Estimates from a network trained on simulations (not simulated directly).

[ML-r2SCAN+rVV10 with HSE06 band edges] BN(0001) [P63/mmc] deposited on CuInSe2(110) [I-42d]: valence offset (film less substrate) = -1.4 eV
[ML-r2SCAN+rVV10 with HSE06 band edges] Ge2Sb2Te5(0001) [P-3m1] covered by CoGe(100) [C2/m] (remark: this method failed a lab check): electron barrier = 0.1 eV